Surrogate-model predictions

Crystal; Symmetry; Case; Functional; Result
ZnTe; -; migration of the vanadium interstitial, charge state +2; ML-estimated r2SCAN meta-GGA; migration barrier 1.23 eV
Al2O3; -; Zn_Al-V_Al pair, q = -3, corundum; ML-predicted r2SCAN; migration enthalpy 2.42 eV
Ga2O3; -; interstitial He in charge state 0, β-phase; ML-predicted r2SCAN; hopping barrier for long-range diffusion 0.55 eV
LaAlO3; R-3c; migration of interstitial Cl, rhombohedral, charge +3; ML-estimated r2SCAN; kinetic barrier to long-range diffusion 1.97 eV
C; -; Te_C + V_C complex carrying total charge +1, diamond-cubic; surrogate r2SCAN; diffusion barrier 10.76 eV
polar orthorhombic HfO2; -; 0 state of interstitial Pd; estimated HSE06; migration barrier 1.17 eV
GeO2; P3121; Se_i, q = +2, α-quartz; surrogate r2SCAN; kinetic barrier to long-range diffusion 1.04 eV
BAs; F-43m; Ge migration by the interstitial mechanism, zinc-blende, charge 0; ML-predicted r2SCAN; diffusion barrier 1.36 eV
Si2N2O; Cmc21; Ti on interstitial sites, q = +1, orthorhombic; surrogate r2SCAN; migration enthalpy 0.78 eV
3C-SiC; -; Bi on the C site paired with a C vacancy carrying total charge +1; estimated r2SCAN; long-range migration barrier 6.68 eV
monoclinic ZrO2; -; diffusing As interstitials [+1]; ML-predicted r2SCAN; energy barrier for diffusion (excluding formation) 2.69 eV
Sc2O3; Ia-3; migration of interstitial Mo, bixbyite, charge +2; ML-predicted r2SCAN; migration barrier 2.1 eV